Estimates for ideal, clean interfaces

crystal & method & remark & result \\
\hline
YPt3(110) (Pm-3m)/NdSe(100) (Fm-3m) & estimated r2SCAN+rVV10 & - & separation work 2.79 J/m2 \\
CdTe(100) (F-43m)/CaSnO3(0001) (R-3) & estimated r2SCAN+rVV10 & - & separation work 0.55 J/m2 \\
Co2FeAl(110) (Fm-3m)/HfO2(110) (Pca2_1) & estimated r2SCAN+rVV10 & this method failed a lab check: work of separation & separation work 1.89 J/m2 \\
FeB(210) (Pnma)/CsPbBr3(010) (Pnma) & estimated r2SCAN+rVV10 & this method failed a lab check: work of separation & separation work 0.74 J/m2 \\
Pt2Ge(10-10) (P-62m)/InP(110) (F-43m) & estimated r2SCAN+rVV10 & this method failed a lab check: work of separation & separation work 1.86 J/m2 \\
TiTc(111) (Pm-3m)/Ti(10-10) (P6_3/mmc) & estimated r2SCAN+rVV10 & - & separation work 5.61 J/m2 \\
YPtSb(110) (F-43m)/ZnSnP2(110) (I-42d) & estimated r2SCAN+rVV10 & - & separation work 1.39 J/m2 \\
Nb2Se(001) (C2/m)/TiSe(10-10) (P6_3/mmc) & estimated r2SCAN+rVV10 & - & separation work 0.96 J/m2 \\
NbIr(110) (P4/mmm)/ZrPtGe(001) (Pnma) & estimated r2SCAN+rVV10 & - & separation work 4.23 J/m2 \\
Pm-3m SrHg(100) on I-42d CuAlSe2(110) & estimated r2SCAN+rVV10 & this method failed a lab check: work of separation & separation work 1.45 J/m2 \\
TaSi2(0001) (P6_422)/CsPbCl3(100) (Pm-3m) & estimated r2SCAN+rVV10 & this method failed a lab check: work of separation & separation work 1.11 J/m2 \\
Pm-3m MgPd(100) on Fm-3m Pt(110) & estimated r2SCAN+rVV10 & - & separation work 4.09 J/m2 \\
W(110) (Im-3m)/YNbO4(010) (C2/c) & estimated r2SCAN+rVV10 & this method failed a lab check: work of separation & separation work 1.43 J/m2 \\
SrPd5(0001) (P6/mmm)/PrBr3(11-20) (P6_3/m) & estimated r2SCAN+rVV10 & this method failed a lab check: work of separation & separation work 0.67 J/m2 \\
PdCu3(110) (Pm-3m)/Ho(10-11) (P6_3/mmc) & estimated r2SCAN+rVV10 & - & separation work 3.69 J/m2 \\
Ho(0001) (P6_3/mmc)/ScSi(010) (Cmcm) & estimated r2SCAN+rVV10 & - & separation work 2.3 J/m2 \\
Ama2 Sr2GeSe4(100) on F-43m LuNiSb(110) & estimated r2SCAN+rVV10 & - & separation work 1.47 J/m2 \\
Fm-3m Co2MnSn(100) on P42/mnm CoGa3(001) & estimated r2SCAN+rVV10 & - & separation work 4.03 J/m2 \\
YH2(111) (Fm-3m)/Cu3Sn(100) (Pmmn) & estimated r2SCAN+rVV10 & - & separation work 1.63 J/m2 \\
LaH2(111) (Fm-3m)/Ti2GaC(0001) (P6_3/mmc) & estimated r2SCAN+rVV10 & - & separation work 2.2 J/m2 \\
ZrO2(100) (Pca2_1)/4H SiC(11-20) & estimated r2SCAN+rVV10 & - & separation work 3.56 J/m2 \\
Ga2O3(0001) (R-3c)/Sb2Te3(0001) (R-3m) & estimated r2SCAN+rVV10 & - & separation work 0.39 J/m2 \\
NbN(10-10) (P-6m2)/PdP2O6(010) (Pmna) & estimated r2SCAN+rVV10 & this method failed a lab check: work of separation & separation work 0.92 J/m2 \\
CaHI(001) (P4/nmm)/CuPN2(101) (I-42d) & estimated r2SCAN+rVV10 & - & separation work 0.44 J/m2 \\
CrB(010) (Cmcm)/MoP(10-11) (P-6m2) & estimated r2SCAN+rVV10 & - & separation work 4.53 J/m2 \\
Co2FeAl(111) (Fm-3m)/MgAl2C2(0001) (P-3m1) & estimated r2SCAN+rVV10 & this method failed a lab check: work of separation & separation work 2.45 J/m2 \\
R-3c IrF3(01-12) on Pnma SrCO3(101) & estimated r2SCAN+rVV10 & - & separation work 1.35 J/m2 \\
ScSe(100) (Fm-3m)/Li2O(111) (Fm-3m) & estimated r2SCAN+rVV10 & this method failed a lab check: work of separation & separation work 0.5 J/m2 \\
Sn(100) on Si2N2O(010) (sinoite structure) & estimated r2SCAN+rVV10 & this method failed its lab check & ideal work of separation (W_sep) 1.12 J/m2 \\
TaMoN(001) (P4/nmm)/LiOH(001) (P4/nmm) & estimated r2SCAN+rVV10 & this method failed a lab check: work of separation & separation work 0.62 J/m2 \\
Ir(100) (Fm-3m)/GeTe(11-20) (R3m) & estimated r2SCAN+rVV10 & this method failed a lab check: work of separation & separation work 3.14 J/m2 \\
Pm-3m LiTl(100) on Fm-3m Al(111) & estimated r2SCAN+rVV10 & - & separation work 1.27 J/m2 \\